Machine-learning estimates, not calculations

zinc-blende InP, complex formed by In-site Hf and a H interstitial by surrogate HSE06 => binding energy for EF at the VBM (isolated defects minus complex) -0.25 eV